| Crystal | Space group | Method | ΔHf [eV/atom] |
|---|---|---|---|
| tetragonal WSiO₅ | I4/m | ML-r²SCAN | -2.5 |